Output of a DFT surrogate for real and hypothetical materials:

[ML-r²SCAN and HSE06] Cs2BaW2O8 [R-3m]: electronic permittivity = 2.83